Surrogate-model predictions for possibly hypothetical materials

cubic BaO (100) contacted by cubic Laves phase MgCu$_{2}$ (100) was studied in ML-r2SCAN+rVV10 with HSE06 band edges (remark: this method failed a lab check), where its Schottky barrier Φ$_{n}$ equals 0.45 eV.
Within ML-DFT-r2SCAN, Rh1 Ru1 Sc1 Ti1 (111) [F$\bar{4}$3m] is found to have an E$_{vac}$ − E$_{F}$ of 3.51 eV.
As1 In1 Te3 [P2$_{1}$/m] was studied in ML-DFT-r2SCAN, where its shear modulus μ equals 11.9 GPa.
Within ML-DFT-r2SCAN, Pt with Zr in solid solution (550 K) is found to have a free energy change per solute atom on segregation from the bulk to grain boundaries of -0.20 eV.
Within ML-r2SCAN on a learned potential's paths, molybdenum interstitial migration in Mn3 Mo1 N1 [Pm$\bar{3}$m] (path: the easiest) is found to have a migration energy of 0.84 eV.
Bi1 Lu1 O2 Se1 [P2$_{1}$/m] (for T = 300 K) was studied in ML-DFT-r2SCAN, where its κ$_{lat}$ without phonon-isotope scattering equals 3.5 W m⁻¹ K⁻¹.
Sn$_{0.1}$Ti$_{0.9}$O$_{2}$ in contact with InAs was studied in ML-r2SCAN with hybrid band edges (remark: a learned potential made the glass; this method failed a lab check), where its conduction band offset (CBO, Ti$_{0.9}$Sn$_{0.1}$O$_{2}$ relative to InAs) equals 1.95 eV.
the cubic In$_{2}$O$_{3}$ (100)/cubic BaTe (100) interface was studied in ML-r2SCAN+rVV10 with HSE06 band edges, where its ΔE$_{v}$ (In$_{2}$O$_{3}$ relative to BaTe) equals -2.42 eV.
Mg1 O8 S2 Sr1 (01$\bar{1}$) [P$\bar{1}$] was studied in ML-DFT-r2SCAN, where its ionisation energy equals 7.80 eV.
Within ML-r2SCAN+rVV10, a film of cubic BaZrO$_{3}$ (110) on tetragonal Fe$_{2}$B (001) (remark: this method failed a lab check) is found to have a work of separation W$_{sep}$ of 2.04 J m-2.
Within ML-r2SCAN+rVV10, Pb1 Rh3 Se2 Tl1 [R$\bar{3}$m] is found to have a shear modulus μ of 47.8 GPa.
As$_{52}$S$_{30}$Te$_{18}$ glass was studied in ML-r2SCAN with HSE06's shift (remark: a learned potential made the glass; this method failed a lab check), where its predicted optical band gap E$_{g}$ from the Tauc plot equals 1.11 eV.
Within ML-r2SCAN with HSE06 band edges, the Ti$_{3}$Pd$_{5}$/Si (111) metal-semiconductor junction, with Se segregation (remark: this method failed a lab check) is found to have a Schottky barrier Φ$_{n}$ of 0.45 eV.
Within ML-r2SCAN+D3, S$_{57}$Te$_{22}$As$_{16}$Nb$_{5}$ glass (remark: a learned potential made the glass) is found to have a per-atom formation energy of -0.04 eV per atom.
SiSn6GeS8O8 [P1] was studied in ML-r2SCAN+U, where its shear modulus μ equals 14.2 GPa.
Within ML-DFT-r2SCAN, Sc4PtTiO [Cmcm] is found to have a plasma energy of 1.62 eV.
Ba2 Fe2 O6 Sr1 [I4/mmm] was studied in ML-r2SCAN+U and HSE06, where its electronic contribution to the dielectric constant equals 4.32.
Within ML-DFT-r2SCAN, one germanium and one beryllium atom with their lattice sites swapped in Be2 Ge1 [Pnma] (charge: 0) is found to have an E$_{f}$ (close antisite pair) of 1.95 eV.
Ba4 Bi1 Sn1 [I4$_{1}$/amd] was studied in ML-DFT-r2SCAN, where its compression modulus equals 21.6 GPa.
Within ML-DFT-HSE06, C$_{9}$H$_{14}$N$_{2}$O$_{2}$ [P2$_{1}$] is found to have a predicted E$_{g}$ of 5.32 eV.
Within ML-r2SCAN+rVV10, Ta$_{2}$O$_{5}$-La$_{2}$O$_{3}$-Bi$_{2}$O$_{3}$ glass (20 mol% La$_{2}$O$_{3}$ and 12 mol% Bi$_{2}$O$_{3}$, balance Ta$_{2}$O$_{5}$) (remark: a learned potential made the glass) is found to have a density of 7.67 g cm⁻³.
Si$_{0.52}$Ca$_{0.25}$B$_{0.23}$O$_{1.34}$N$_{0.2}$ glass was studied in ML-r2SCAN with HSE06's shift (remark: a learned potential made the glass; this method failed a lab check), where its predicted optical band gap E$_{g}$ from the Tauc plot equals 5.98 eV.
Within ML-DFT-r2SCAN, Ag5 Fe2 Sn4 Sr2 [Imm2] is found to have a predicted E$_{g}$ of 0.00 eV.
Zirconium incorporated on the lanthanum sublattice (Zr$_{\mathrm{La}}$) in Cu1 La3 Se7 Sn1 [P6$_{3}$] was studied in ML-DFT-HSE06 (remark: further charges may be stable), where its (0/1+) CTL above the VBM equals 1.67 eV.